Calculated results with some random noise added

Within approximate HSE06, one S atom in place of a host O atom in the first coordination shell of a single Si vacancy in alpha-quartz SiO2 is found to have a binding energy of the complex formed via S_O(0) + v_Si(0) → S_O–v_Si(0) of 6.18 eV.

Within approximate HSE06, Mg_int with charge +2 in SiC [P63mc] (4H) is found to have a migration barrier (within the (0 0 1) plane) of 2.84 eV.